Rough figures, taken from calculations and perturbed at random

{"formula": "diamond cubic Si", "case": "Se_{Si}–Oᵢ complex", "xc": "approximate hybrid DFT (HSE06)", "binding energy (positive if they attract) (Se_Si(+1) + O_i(0) → Se_Si–O_i(+1)) [eV]": 0.46}
{"formula": "baddeleyite (ZrO₂)", "case": "C_{O}–Si_{Zr} complex", "xc": "approximate hybrid DFT (HSE06)", "binding energy (positive if they attract) (C_O(-2) + Si_Zr(0) → C_O–Si_Zr(-2)) [eV]": 1.17}
{"formula": "wurtzite GaN", "sg": "P6₃mc, #186", "case": "C_{Ga}–Sn_{Ga} complex", "xc": "approximate hybrid DFT (HSE06)", "binding energy (positive if they attract) (between neutral defects) [eV]": 1.38}
{"formula": "MgO", "sg": "Fm-3m, #225", "case": "N_{O}–Ti_{Mg} complex", "xc": "approximate hybrid DFT (HSE06)", "remark": "N_O(+4) may not be converged", "binding energy (positive if they attract) (Fermi level at the valence band's top) [eV]": -1.59}